Provenance: each value below was estimated by a machine-learned model emulating the named method, and none was calculated or measured. Some random noise has been added.

At the ML-estimated HSE06 level, the association energy (energy released on pairing, with all species neutral) for the Fe-on-Si substitution and the H interstitial in adjacent positions in the silicon lattice is about 2.1 eV.
Next is the 1NN complex of F on the Ge sublattice with an interstitial Ru atom in germanium, where ML-estimated HSE06 puts the pair binding energy (neutral charge states, negative if unbound) at 2.10 eV.
Evaluating the binding energy (cost of moving the two defects far apart, all species neutral) for Cu on a host lattice site adjacent to substitutional Ca on the Ge site in germanium with ML-estimated HSE06 gives 2.0 eV.
Using ML-estimated HSE06, we find that the incremental binding energy (separate cluster and interstitial minus the combined complex, all neutral) for interstitial Li bound to a cluster of three B substituted next to a vacancy in germanium is about 1.9 eV.
Turning to Si with substitutional H on the Si site sitting right next to a single Mo interstitial, the ML-estimated HSE06 binding energy (drop in energy from two distant neutral defects to one neutral pair) amounts to 2.3 eV.
